Machine-learning estimates for possibly hypothetical materials (not first-principles results)

1. Rh(001) on KCl(110) (rock salt structure): ML-r2SCAN+rVV10 with HSE06 band edges φBn 2.57 eV
2. Zr(0001) deposited on WO3(010) (monoclinic tungsten trioxide structure): ML-r2SCAN+rVV10 with HSE06 band edges φBn -0.03 eV
3. Mo(110) deposited on SrHfO3(001) (orthorhombic perovskite structure): ML-r2SCAN+rVV10 with HSE06 band edges φBn 1.44 eV
4. Cu3Au(111) deposited on KMgF3(110) (cubic perovskite structure): ML-r2SCAN+rVV10 with HSE06 band edges φBn 3.67 eV